# Output of a DFT surrogate for known or invented materials

Q: What does ML-HSE06 give for HfMg3Sb6MoO16 [P-3m1]?
A: The clamped-ion dielectric permittivity ε(∞) is 4.22.

Task: estimate the ML-HSE06 result for Sr3Mg2CdZn3Sb6 [P1].
Answer: clamped-ion dielectric permittivity ε(∞) 11.8

Task: estimate the ML-HSE06 result for MgV3O8 [C2/c].
Answer: clamped-ion dielectric permittivity ε(∞) 4.01

Q: What does ML-HSE06 give for MgCs3H5 [P2/m, No. 10]?
A: The clamped-ion dielectric permittivity ε(∞) is 2.93.

Q: What does ML-r²SCAN give for Al8ZnPb3S16 [P2/m, No. 10]?
A: The electronic dielectric permittivity ε_el (r2SCAN meta-GGA) is 5.90.

Q: What does ML-HSE06 give for GaNiO2 [R-3m, No. 166]?
A: The clamped-ion dielectric permittivity ε(∞) is 5.14.

Q: What does ML-r2SCAN and r2SCAN+rVV10 give for mercury(II) iodide (HgI2) [Ibam, No. 72]?
A: The clamped-ion dielectric permittivity ε(∞) is 5.17.

Task: estimate the ML-r2SCAN+U and HSE06 result for indium(III) arsenate (InAsO4) [P1, No. 1].
Answer: clamped-ion dielectric permittivity ε(∞) 3.21

Task: estimate the ML-HSE06 result for Al6Na9SbTe15 [P-1, No. 2].
Answer: clamped-ion dielectric permittivity ε(∞) 5.91

Task: estimate the ML-HSE06 result for Ni11O12 [P-1, No. 2].
Answer: clamped-ion dielectric permittivity ε(∞) 6.04

Q: What does ML-r²SCAN give for NaLaPo2 [R-3m]?
A: The electronic dielectric permittivity ε_el (r2SCAN meta-GGA) is 7.42.

Q: What does ML-HSE06 give for BaAgScSe3 [Cmcm]?
A: The clamped-ion dielectric permittivity ε(∞) is 7.11.

Task: estimate the ML-r2SCAN and r2SCAN+rVV10 result for C7H8CdN4O5S [P21].
Answer: clamped-ion dielectric permittivity ε(∞) 2.84

Q: What does ML-r²SCAN give for InMg2TaO6 [P1, No. 1]?
A: The clamped-ion dielectric permittivity ε(∞) is 3.98.

Q: What does ML-r2SCAN and r2SCAN+rVV10 give for PbSb4Te7 [P-3m1, No. 164]?
A: The clamped-ion dielectric permittivity ε(∞) is 31.3.

Q: What does ML-HSE06 give for sodium zinc arsenate (NaZnAsO4) [Pnma, No. 62]?
A: The clamped-ion dielectric permittivity ε(∞) is 2.92.